Machine-learning estimates, not calculations

AgScO2(0001) on BP(111)B; ML-estimated r2SCAN+rVV10; W_sep 2.37 J m⁻²